Properties predicted by machine learning for materials that may not exist (not first-principles results).

Calculations on BiSnS2Cl (space group C2/m) with ML-r2SCAN+rVV10 yield a valence-band separation Ev1 − Ev2 of 0.650 eV.